Approximate values from a learned model for known or invented materials (not first-principles results).

ML-r²SCAN gives Ta2Ni2Ga [Fm-3m, cubic] a formation energy of -0.24 eV per atom.
an ML model of the bands' velocities (r²SCAN, with PBEsol's spin-orbit correction) predicts that AlVCu [Cmcm, orthorhombic] has a plasma energy in r2SCAN of 3.23 eV.